crystal, symmetry, theory, elastic constant (C11) [GPa]
Zr9NiO20, P1, ML-r2SCAN+U, 315
HfTa6NbGaW3, Pmmm, ML-r²SCAN, 317
SrAu6Ge, R-3m, ML-r²SCAN, 114
La6Sn5N4, Pmma, ML-r2SCAN+rVV10, 112
Y12InCo6, Im-3, ML-r²SCAN, 99
Ca4Cu2SnGeBi2, I23, ML-r2SCAN+rVV10, 95
Sc2ZrAl3, Immm, ML-r²SCAN, 138
BaTcO4I, C2/m, ML-r²SCAN, 39
Mn2Si(P2O7)2, C2/c, ML-r2SCAN+U, 121
Y3Hf6In6Ir10, I4/mmm, ML-r²SCAN, 249
ZrRuZn2, Pnma, ML-r²SCAN, 205
Sr4TaCu8O17, I2_12_12_1, ML-r²SCAN, 208
CrCu12Mo3Ru16, P-3m1, ML-r²SCAN, 405
Zr4CGe2, Cmcm, ML-r²SCAN, 249
Cu2Ga2O7, C2/c, ML-r2SCAN+U, 150
PGa3Al2, Cmmm, ML-r²SCAN, 119
Sn3ScS4, Cmmm, ML-r²SCAN, 114
LiPd2Al4, R-3m, ML-r²SCAN, 183
Hf2GeN, P6_3/mmc, ML-r²SCAN, 257
Hf4GaSnC2, P-6m2, ML-r²SCAN, 294
Sc4AsSe4, I4/m, ML-r²SCAN, 138
Y4Al23, P222_1, ML-r²SCAN, 133
Ta4Ga3B9Mo12, Imm2, ML-r²SCAN, 504
La2RhPd3Ga2, P3m1, ML-r²SCAN, 151
Mg3Tl9In12Fe4Ge8, P-3m1, ML-r²SCAN, 82
TiCu6Sn, P4/mmm, ML-r²SCAN, 201
Sn4Bi, I-43m, ML-r2SCAN+rVV10, 68
La3MnIn3Si2, P-62m, ML-r²SCAN, 106
Ca4Zn3Ga, I4/mmm, ML-r²SCAN, 80
Pt2HfGa, C2/m, ML-r²SCAN, 273
Sc8BiAsRh2, Cmmm, ML-r²SCAN, 130
Sr2ZnCo2F11, P-6m2, ML-r2SCAN+U, 115